Approximate values from a learned model for possibly hypothetical materials

ML-r2SCAN+rVV10 run on amorphous Ge0.65Mg0.35Ox (remark: a learned potential made the glass) finished: modulus of elasticity = 83 GPa
ML-r2SCAN+rVV10 run on amorphous Al63Sn21Si16 oxide (remark: a learned potential made the glass) finished: modulus of elasticity = 137 GPa
ML-r2SCAN+rVV10 run on amorphous zirconium silicon oxide (Si/(Zr+Si) = 0.14) (remark: a learned potential made the glass) finished: modulus of elasticity = 129 GPa
ML-r2SCAN+rVV10 run on amorphous hafnium germanium oxide (Ge/(Hf+Ge) = 0.28) (remark: a learned potential made the glass) finished: modulus of elasticity = 124 GPa